monoclinic SnCa<sub>2</sub>O<sub>2</sub>Se<sub>2</sub> (C2/m, #12), at 300 kelvin
functional: ML-DFT-r2SCAN
κ-weighted median phonon speed: 2.47 km s⁻¹